Estimated by a model fitted to DFT

ML-HSE06 run on α-Al2O3 (R-3c), first-neighbour pair formed by substitutional Mg on the Al site and an extra F atom between lattice sites (remark: shallow levels aren't counted) finished: transition level above valence band (0/-1) = 1.3 eV
surrogate HSE06 run on β-Si3N4, K_i-Na_i pair finished: complex binding energy for total charge -2 = 0.22 eV
surrogate HSE06 run on 3C-SiC (F-43m), Al on Si's site next to Sc on C's site finished: binding energy (positive if they attract) (Al_Si(0) + Sc_C(+2) → Al_Si–Sc_C(+2)) = 1.52 eV
ML-estimated HSE06 run on Hf0.5Zr0.5O2 in hafnia's polar orthorhombic form, with Hf and Zr in alternate (001) planes, Ge on Zr's site next to Si on Zr's site finished: reaction energy gain for Ge_Zr(+1) + Si_Zr(+1) → Ge_Zr–Si_Zr(+2) = 0.37 eV
estimated HSE06 run on β-Ga2O3, nearest-neighbour pair of F at a site normally held by O and Ni on the Ga sublattice finished: binding energy (positive if they attract) (F_O(+1) + Ni_Ga(-1) → F_O–Ni_Ga(0)) = 0.83 eV
surrogate HSE06 run on wurtzite GaN (P63mc), complex of Sn in place of one Ga atom and Ta substituting for Ga finished: binding energy (positive if they attract) (between neutral defects) = 0.15 eV
ML-predicted HSE06 run on monoclinic HfO2, substitutional In on the Hf site directly beside La substituting for Hf (remark: shallow levels aren't counted) finished: transition level above valence band (+1/0) = 0.35 eV
ML-predicted HSE06 run on w-AlN, nearest-neighbor pair of an extra, interstitial N atom and a Te atom occupying a N site finished: binding energy at E_F = mid-gap = 1.24 eV
ML-estimated HSE06 run on rutile GeO2 (P42/mnm), Ta at a site normally held by Ge next to substitutional Fe on the Ge site finished: binding energy in the neutral charge state = 3.05 eV
ML-predicted HSE06 run on bulk hexagonal BN, Ge on B's site next to a vacancy of N finished: binding energy for all-neutral constituents = 5 eV
estimated HSE06 run on monoclinic ZrO2 (P21/c), As on O's site next to interstitial Cl finished: energy released by the reaction As_O(-1) + Cl_i(0) → As_O–Cl_i(-1) = 0.56 eV
ML-estimated HSE06 run on α-quartz SiO2, As on O's site next to a vacancy of O finished: energy gain upon As_O(0) + v_O(+2) → As_O–v_O(+2) = 1.79 eV